Calculated results with some random noise added

When the nearest-neighbour configuration of one Cu atom in an interstitial position and Zr at a site normally held by Hf in m-HfO2 is calculated with approximate HSE06, the transition level below conduction band (+1/-1) is 0.95 eV.

When the first-neighbour pair formed by a vacancy on the O sublattice and a single Ta atom replacing Hf in HfZrO4 (Pc) (an ordered alloy) is calculated with approximate HSE06, the transition level below conduction band (+1/0) is 0.9 eV.